# A fitted model's guesses for possibly hypothetical materials (not calculations)

ML-r²SCAN with HSE06 band edges run on Cd3SiS5 in No. 129, indium substitutional on cadmium, in the growth that favours it most (remark: further charges may be stable) finished: defect formation energy of the +1 charge state for E_F at the valence band edge = -1.34 eV
ML-r²SCAN with HSE06 band edges run on strontium yttrium tantalate in No. 14, strontium antisite on the yttrium site, in the growth that favours it most (remark: further charges may be stable) finished: defect formation energy of the +1 charge state for E_F at the valence band edge = 1.14 eV